Surrogate-model predictions

ML-estimated r2SCAN+rVV10 predicts that LaRu2(100) [Fd-3m]/ScB12(100) [Fm-3m] has a work of separation of 4.45 J/m².
ML-estimated r2SCAN+rVV10 gives CdGeAs2(100) [I-42d]/MgGeAs2(100) [I-42d] a work of separation of 1.08 J/m².
ML-estimated r2SCAN+rVV10 gives Ag(001)/OsO2(101) (remark: this method has passed no lab check, and failed one on pairs that react) a work of separation of 1.44 J/m².
ML-estimated r2SCAN+rVV10 predicts that Fm-3m Ir(111) on P6/mmm LaGa2(0001) has a work of separation of 3.98 J/m².
ML-estimated r2SCAN+rVV10 gives CoGe(100) [C2/m]/NbSb2(20-1) [C2/m] a work of separation of 1.94 J/m².
ML-estimated r2SCAN+rVV10 gives I4/mmm In(101) on P42/mnm MnO2(100) (remark: this method failed a lab check: work of separation) a work of separation of 1.32 J/m².
ML-estimated r2SCAN+rVV10 predicts that SnTe(110) [Fm-3m]/InSb(100) [F-43m] has a work of separation of 0.48 J/m².